Approximate values: calculated results with some random noise added.

With the approximate DFT-r2SCAN functional, the activation barrier for 3D migration (upper bound) for N interstitial migration in F3Y (Pnma, orthorhombic, 3- charge state) (remark: r2SCAN's barrier changed by +0.31 eV from the smaller supercell to the larger, so it may not be converged in the cell's size) works out to about 1.9 eV.
Property: activation barrier for 3D migration (upper bound); system: Cr interstitial migration in HfO4Zr (Pc, ordered ferroelectric, 3+ charge state, unpaired electrons: 3); approximate DFT-r2SCAN value: 4.15 eV.
For a system consisting of diffusion of the C_O-V_O complex in HfO2 (Pca2_1, polar orthorhombic, neutral charge state), the approximate DFT-r2SCAN activation barrier for 3D migration (upper bound) is about 1.8 eV.
Density functional theory with approximate DFT-r2SCAN puts the activation barrier for 3D migration (upper bound) for B interstitial migration in La2O3 (P-3m1, hexagonal, 3+ charge state) (remark: The lowest form's or the saddle's largest moves, in the smaller cell and then in HSE06, add up to over 0.8 Å, so HSE06's value is less sure) at 2.8 eV.
If you need the activation barrier for 3D migration (upper bound) for Bi migration by the vacancy mechanism in SiC (P63mc, 4H, on Si's site, paired with a vacancy of Si, charge +1, unpaired electrons: 2), approximate DFT-r2SCAN gives 7.48 eV.
Entry for H interstitial migration in O2Ti (I4_1/amd, anatase, 1+ charge state): approximate DFT-r2SCAN activation barrier for 3D migration (upper bound) = about 1.38 eV.
Using approximate DFT-r2SCAN, we find that the activation barrier for 3D migration (upper bound) for S interstitial migration in CSi (P6_3mc, 4H, neutral charge state) is about 2.10 eV.
Estimated activation barrier for 3D migration (upper bound) for Sb interstitial migration in Ga2O3 (C2/m, β-phase, 5+ charge state) (remark: r2SCAN's barrier changed by +0.42 eV from the smaller supercell to the larger, so it may not be converged in the cell's size; In r2SCAN a form with the displaced host atom further from the guest, or the host further rearranged, lies up to 0.7 eV below the lowest compact form; The r2SCAN search in 90 sites also met a path whose top is at only about 1.3 eV) (approximate DFT-r2SCAN): 3.36 eV.
Density functional theory with approximate DFT-r2SCAN puts the activation barrier for 3D migration (upper bound) for Ca migration by the vacancy mechanism in YOF (R-3m, rhombohedral, on Y's site, paired with a vacancy of Y, charge -4) (remark: The guest and the vacancy have formal charges of one sign, so they may repel, and be kept together only by the definition) at about 4.17 eV.
Evaluating the activation barrier for 3D migration (upper bound) for Zn migration by the interstitial mechanism in HfZrO4 (Pc, ordered ferroelectric, charge +2) with approximate DFT-r2SCAN gives 2.9 eV.
Method: approximate DFT-r2SCAN; property: activation barrier for 3D migration (upper bound); structure: W interstitial migration in HfO2 (Pca2_1, polar orthorhombic, 2+ charge state); value: about 3.84 eV.
The activation barrier for 3D migration (upper bound) that approximate DFT-r2SCAN assigns to Au interstitial migration in O4SiZr (I4_1/amd, zircon-type, 1- charge state) is 0.76 eV.
For diffusion of the C_O-V_O complex in HfO2 (P2_1/c, monoclinic, neutral charge state), the approximate DFT-r2SCAN activation barrier for 3D migration (upper bound) is 3.40 eV.
Our approximate DFT-r2SCAN estimate of the activation barrier for 3D migration (upper bound) for Mo interstitial migration in F3Y (Pnma, orthorhombic, 2+ charge state, unpaired electrons: 2) is 2.4 eV.
Within approximate DFT-r2SCAN, the activation barrier for 3D migration (upper bound) for B migration by the interstitial mechanism in GeO2 (P42/mnm, rutile, charge +3) comes to about 2.89 eV.
Within approximate DFT-r2SCAN, the activation barrier for 3D migration (upper bound) for Mo interstitial migration in Al2O3 (R-3c, corundum, 2+ charge state, unpaired electrons: 2) (remark: 1 of the search's elastic bands or relaxations gave no result, which could hide a lower path) comes to 4.37 eV.
